Machine-learning estimates, not calculations

Bi₂O₂Se(103) on Si(110) by ML-estimated r2SCAN+rVV10 => separation work 1.7 J/m^2